Surrogate-model predictions

Task: estimate the ML-estimated r2SCAN+rVV10 result for P42/mnm TaO2(100) on I4/mcm Mo5Si3(100).
Answer: W_sep 2.16 J/m²

Q: What does ML-estimated r2SCAN+rVV10 give for Fm-3m gold(110) with a P4/mmm CuAu(110) overlayer?
A: The W_sep is 2.59 J/m².

Task: estimate the ML-estimated r2SCAN+rVV10 result for C2/m niobium ditelluride (10-1) with a Pm-3m VRh3(100) overlayer.
Answer: W_sep 2.14 J/m²

Task: estimate the ML-estimated r2SCAN+rVV10 result for Fd-3m LaRh2(110) with a Fm-3m cobalt disilicide (110) overlayer.
Answer: W_sep 3.8 J/m²

Q: What does ML-estimated r2SCAN+rVV10 give for barium tungstate (101) with an aluminum(111) overlayer (remark: this method failed a lab check: a work of adhesion's change between two substrates)?
A: The W_sep is 0.58 J/m².

Q: What does ML-estimated r2SCAN+rVV10 give for Pm-3m PrHg(111) on I-42d CuBSe2(103) (remark: this method failed a lab check: work of separation)?
A: The W_sep is 2.04 J/m².

Q: What does ML-estimated r2SCAN+rVV10 give for Pm-3m TmTl(100) with an I4/mcm pentaniobium trisilicide (100) overlayer?
A: The W_sep is 3.12 J/m².

Task: estimate the ML-estimated r2SCAN+rVV10 result for P-3m1 Ti2O(10-10) on Pnma Co2Si(001).
Answer: W_sep 4.92 J/m²